Approximate values: calculated results with some random noise added.

We report the approximate HSE06 with spin–orbit coupling conduction band offset Ec(second layer) − Ec(first layer) for the CdxMg1−xTe (x = 0.5)–indium antimonide heterointerface on InSb(110) (remark: this method failed a lab check: barrier for electrons) as about -0.63 eV.
The conduction band offset Ec(second layer) − Ec(first layer) obtained with approximate HSE06 with spin–orbit coupling for the gallium antimonide–AlxGa1−xSb (x = 0.5) heterointerface on GaSb(110) is 0.69 eV.
The conduction band offset Ec(second layer) − Ec(first layer) that approximate HSE06 with spin–orbit coupling assigns to In0.0625Ga0.9375P0.3125Sb0.6875/Hg0.1875Zn0.8125Se0.625Te0.375 on InP(110) (remark: this method failed a lab check: barrier for electrons) is about -0.33 eV.
Result for Zn0.9375Mg0.0625Te/MgS0.4375Te0.5625 on InP(001), approximate HSE06 with spin–orbit coupling level, conduction band offset Ec(second layer) − Ec(first layer): -0.32 eV.
Note on the gallium arsenide–AlxGa1−xAs (x = 0.8125) heterointerface on GaAs(110): conduction band offset Ec(second layer) − Ec(first layer) with approximate HSE06 with spin–orbit coupling is 0.22 eV.
Q: What is the approximate HSE06 with spin–orbit coupling conduction band offset Ec(second layer) − Ec(first layer) for In0.1875Al0.375Ga0.4375As/InP on InP(001)? A: about 0.1 eV.
With the approximate HSE06 with spin–orbit coupling functional, the conduction band offset Ec(second layer) − Ec(first layer) for Si0.875Sn0.125/Si0.5Ge0.5 on Si0.5Ge0.5(001) works out to about 0.26 eV.
We report the approximate HSE06 with spin–orbit coupling conduction band offset Ec(second layer) − Ec(first layer) for the InAs1−xPx (x = 0.6875)–InAs1−xPx (x = 0.5) heterointerface on GaAs0.25Sb0.75(001) as about -0.1 eV.
The value we adopt for the approximate HSE06 with spin–orbit coupling conduction band offset Ec(second layer) − Ec(first layer) of the Hg0.0625Zn0.9375S0.8125Te0.1875–GaAs1−xPx (x = 0.4375) heterointerface on Ge(110) (remark: this method failed a lab check: barrier for electrons) is about 0.51 eV.
Density functional theory with approximate HSE06 with spin–orbit coupling puts the conduction band offset Ec(second layer) − Ec(first layer) for the Ge1−xSnx (x = 0.03125)–AlxGa1−xAs (x = 0.3125) heterointerface on Ge(110) (remark: this method failed a lab check: barrier for electrons) at about 0.48 eV.
